Estimates, from a fitted model

For each compound: ML-estimated lattice thermal conductivity κ_L [W/m·K]; ML-estimated volume per atom [Å³]; ML-estimated modulus of rigidity [GPa]; ML-estimated room-temperature thermal conductivity [W/(m K)]
ZrZn4P4, 3.99 18.8 46.4 3.6
Na2SrMg2, 1.57 35 7.9 34
TlInTeBr2, 0.436 34 9.2 0.38
S0.96O0.04, 1.87 26 5.7 1.8
Nb0.86CoAs0.06Sb0.94, 4.27 17.5 75 6.6
Pb0.87Sn0.13S, 0.89 26 27.4 0.9
GaO9SbSm4, 1.57 14.7 50.1 1.3
Sr5Ga2Sb6, 0.96 32 22.8 1.1
Cu0.01Bi2Te2.5Se0.5, 0.81 33 19.1 1.0
Ba0.98Ru4Sb11.476Sn0.604, 1.86 24 52 2.1
AuGaSe2 (R-3m), 1.30 24 16.4 1.7
trigonal MgZn0.04Cd1.96Sb2 (P-3m1), 0.67 27 15.7 1.2
Nd0.7225La0.1275Fe4Sb12, 1.20 22 56 1.6
K2Pt3S4, 3.22 24 9.3 2.8
CuSb0.57Al0.43Te2, 1.89 28 17.9 1.7
Ba0.92Os3.68Ge0.32Sb12.04, 1.71 24 54 1.8